Q: What does ML-r2SCAN meta-GGA give for HfMo2 on ZnO(10-10)?
A: The interfacial energy is -1.89 J/m².